Surrogate-model predictions

P-3m1 Ta2C(01-11) on I-42d ZnSiAs2(100)
functional: surrogate r2SCAN+rVV10
remark: this method failed a lab check: work of separation
work of separation W_sep: 1.71 J/m^2

Fd3̄m YIr₂(111)/P4/mbm V₃B₂(110) interface
functional: surrogate r2SCAN+rVV10
work of separation W_sep: 4.17 J/m^2

R3̄m Y₂C(101̄4)/Cmcm ScGe₂(010) interface
functional: surrogate r2SCAN+rVV10
work of separation W_sep: 3.1 J/m^2

I4₁md NbAs(103)/P6₃/mmc Nb₂GaC(0001) interface
functional: surrogate r2SCAN+rVV10
work of separation W_sep: 3.83 J/m^2